Estimates, from a fitted model

# ML-estimated melting temperature [K]
Ca6Zn7F26 = 1146
Cs3LaH6 = 829
KGeNa3 = 758
Sc2Gd = 1575
Ni2NF = 1569
Ru3Al10Sm2 = 1647
TlCl3 (thallic chloride) = 437
Cd3In6Bi2Se15 = 1064